According to ML-r²SCAN, melt-quenched amorphous 32.4Sc2O3·25.2La2O3·22.5Al2O3·19.8SiO2 (remark: a learned potential made the glass) has an estimated gap with tail states of 4.20 eV. According to ML-HSE06+SOC, Si0.1875Ge0.78125Sn0.03125/Si on a (110) Si0.5Ge0.5 substrate (remark: this method failed a lab check) has an electron barrier from the first layer into the second of -0.34 eV. At the ML-r²SCAN level, Ti4Cr3Ag2Si3O24 (space group P2/c) shows a static dielectric constant of 16.2. At the ML-r²SCAN level, a LaNb gate electrode on HfSiO4, with 7 interfacial O atoms per nm² (remark: a learned potential made the glass) shows a unrelaxed work of separation of 2.32 J/m². At the ML-HSE level, Ca26H30N8NiSe4 (space group P-1) shows an estimated band gap of 2.45 eV. At the ML-r2SCAN+rVV10 with HSE06 band edges level, Pnma Ru2Si(100) on P21/c As2S3(010) (remark: this method failed a lab check) shows an electron barrier of 1.52 eV. According to ML-r2SCAN+rVV10 with HSE06 band edges, ScS(100) on a LaNbO4(22-1) substrate (remark: this method failed a lab check) has an electron barrier of 0.57 eV. At the ML-HSE06+SOC level, InxGa1−xAs (x = 0.5)/In0.5625Al0.4375As0.625P0.375 on a (001) InP substrate (remark: this method failed a lab check) shows a hole barrier from the first layer into the second of 0.35 eV. According to ML-r²SCAN, C18H13ClN2O2 (space group P-1) has a mean electron effective mass of 7.4 m_e. At the ML-r²SCAN level, SrLu5N7 (space group Cmcm) shows a formation energy of -1.60 eV/atom. At the ML-r²SCAN level, a BaNb gate electrode on HfO2 (remark: a learned potential made the glass; this method failed a lab check) shows an effective work function of 3.25 eV. According to ML-r2SCAN+rVV10, MoZr2O6 (space group P-1) has a shear modulus of 112 GPa. At the ML model of a dielectric-dependent hybrid+SOC level, PbZrxSn1−xO3 (x = 0.75)/AgTaO3 on a (001) PbTiO3 substrate (remark: this method failed a lab check) shows a hole barrier from the first layer into the second of 0.22 eV. At the ML-r²SCAN level, Rh5Al3 (space group Pbam) shows a shear modulus of 94 GPa. At the ML-HSE level, Sn7RhO16 (space group P1) shows an estimated band gap of 1.90 eV. According to ML-r2SCAN with HSE06's shift, melt-quenched amorphous Ge49Te22Se29 (remark: a learned potential made the glass; this method failed a lab check) has an estimated Tauc gap of 0.57 eV. According to ML-r²SCAN, Sc3In on 3C-SiC(110) has an interface energy of 0.82 J/m². According to ML-r²SCAN, a-Ca80Zr13La5Pd2 (remark: a learned potential made the glass; the modulus is about 15% above a fully relaxed glass's) has a Young's modulus of 19.1 GPa. At the ML-r2SCAN+rVV10 with HSE06 band edges level, 1L PdSe2 on a Ru(11-20) electrode (remark: this method failed a lab check) shows an electron barrier of 1.23 eV. According to ML-HSE, CaRhClO6 (space group P-31c) has an estimated band gap of 3.23 eV. At the ML-r2SCAN+rVV10 with HSE06 band edges level, the V_Cs defect in Mn2CuTlCs2Te4 (space group P4_2/nnm) (remark: further charges may be stable) shows a transition level above valence band (0/-1) of 0.08 eV. At the ML model of a dielectric-dependent hybrid+SOC level, KTaO3/BaxSr1−xTiO3 (x = 0.5) on a (001) Ca0.5Pb0.5Hf0.25Sn0.75O3 substrate (remark: this method failed a lab check) shows an electron barrier from the first layer into the second of -0.15 eV. At the ML-r²SCAN level, melt-quenched amorphous 46.2SnO2·46.2TiO2·7.5Ga2O3 (remark: a learned potential made the glass) shows a static dielectric constant of 18.1. At the ML-HSE level, Rb4Sb2HN (space group P2_1/c) shows an estimated band gap of 1.79 eV. At the ML-r2SCAN+rVV10 level, P6422 TaSi2(0001) on C2/c Bi2Se3O10(110) (remark: this method failed a lab check) shows a work of separation of 1.74 J/m². According to an ML model of the study of a defect (r2SCAN+rVV10, against HSE06's band edges), the N_i defect in Au2BaSiSe4 (space group I222) (remark: further charges may be stable) has a defect's formation energy in mid-gap, under the growth that favours it of 2.95 eV. At the ML-r²SCAN level, Ti2GaS4 (space group Fd-3m) shows an estimated band gap of 0.00 eV. At the ML-HSE level, N on S's site in Cd2ZnSe2S (space group Cmc21) (remark: further charges may be stable) shows a transition level above valence band (0/-1) of 0.24 eV. At the ML-r2SCAN+rVV10 level, Sn2Se5 (space group C2/m) shows a hole mass of 0.52 m_e. At the ML-r²SCAN level, Ir2Zr2Sc (space group R3m) shows a plasma frequency of 3.34 eV. According to ML-r2SCAN with HSE06's shift, melt-quenched amorphous 31.9Al2O3·16.3B2O3·26.7MgO·25.2SiO2 (remark: a learned potential made the glass; this method failed a lab check) has an estimated Tauc gap of 6.11 eV. According to ML-r²SCAN, the Pt–Zn antisite pair in PtGa2Zn9 (space group P4/mmm) (charge: 0) has an energy to exchange two nearby atoms of 0.22 eV.